According to ML-DFT-r2SCAN, Ac4TeO5 (Amm2) has a B0 of 78 GPa.
At the ML-DFT-HSE06 level, amorphous Si0.79Al0.15Ta0.06O1.76N0.13 (remark: a learned potential made the glass) shows an estimated electronic band gap taking tail states into account of 4.7 eV.
At the ML-DFT-HSE06 level, Hg4Zn9Mg2Se3S12 (Cmc21) shows an estimated VBM–CBM gap of 2.2 eV.
According to ML-r2SCAN+rVV10, BiOI monolayer in contact with TaS2 has an unrelaxed W_sep of 0.2 J/m2.